{"formula": "Ba2Mg9Zr3O19", "sg": "C2", "xc": "ML-DFT-r2SCAN", "shear modulus μ [GPa]": 62}
{"formula": "junction between ZnxCd1−xSe (x = 0.5) and Al0.625Ga0.375P0.5Sb0.5, pseudomorphic on GaAs(001)", "xc": "ML-HSE06+SOC", "remark": "this method failed a lab check", "conduction band step from the first layer to the second layer [eV]": 0.6}